Estimates, from a fitted model

Columns: ML-estimated elastic constant C44 [GPa]; ML-estimated volume per atom [Å³]; ML-estimated room-temperature thermal conductivity [W m⁻¹ K⁻¹]; ML-estimated Debye temperature [K]
SnAg is 23.0 22 55 187
Ir3C is 110 12.3 28.8 343
VGaO4 is 50 11.9 3.86 514
FTe2 is 14.6 25 2.04 181
AuCu4Pr is 41.6 15.6 23.2 259
Zr6Dy6Rb2Cl2O27 is 59 14.4 1.62 432
Mo5SiP2 (space group I4/mcm) is 122 14.1 15.2 460
Nb0.9947Pt0.0053 is 22.9 18.1 45.7 270
Cs0.05K0.95Cl (space group Fm-3m) is 5.9 32 4.09 219